Rough figures, taken from calculations and perturbed at random

monoclinic HfO2, Mg-on-Hf substitution next to the C-on-O substitution by approximate HSE06 → reaction energy gain for C_O(+2) + Mg_Hf(-2) → C_O–Mg_Hf(0) 1.82 eV